Estimates, from a fitted model

# ML-estimated band gap [eV]; ML-estimated high-frequency dielectric constant; ML-estimated room-temperature thermal conductivity [W/(m K)]; ML-estimated linear coefficient of thermal expansion [10⁻⁶/K]; ML-estimated highest phonon frequency [cm^-1]
IrGeSe, 1.09 17.0 10.6 7.8 320
Cu2.09Zn1.06Ge0.2375As0.7125Se4, 1.26 9.5 1.74 10.1 270
SrCeO2.94S0.06, 3.94 4.08 3.07 9.4 640
Ho3Ga4AlO12, 5.21 3.53 4.18 7.6 790
RbZn1.96Ni0.04BF2O3, 5.69 2.24 2.51 16.3 1300
AuAlS2, 2.88 6.8 3.53 8.3 470
Y0.75Al0.25O1.4H0.2, 5.50 3.74 3.05 9.3 1100
RbNaZrS3, 2.46 4.81 1.09 22.4 370
EuErCuO3, 2.04 5.2 2.69 8.7 550
Cs2SrNb2Se11, 1.46 6.2 0.54 23.9 320
Ge0.2Te0.33Pb0.8Se0.67, 0.32 23.5 0.60 18.8 100
CsNb0.4Sb0.6TeO6, 3.22 3.63 1.78 10.4 900
Hf0.85Zr0.15O2, 5.43 4.51 4.51 6.7 770
Rb2SiBr5.4I0.6 (No. 225), 2.98 3.39 0.381 40.0 400
ZnInAsO, 1.00 8.7 4.54 8.8 480
Cs2SnICl5, 3.15 2.98 0.56 39.2 300